Compound & Symmetry & Case & Theory & Surface energy γ [J m-2] \\
\hline
Ni$_{2}$P & Fd$\bar{3}$m & (110)-oriented surface & ML-r2SCAN meta-GGA & 1.18 \\
La2MnN3 & P1 & (01-1) surface & ML-r2SCAN meta-GGA & 1.11 \\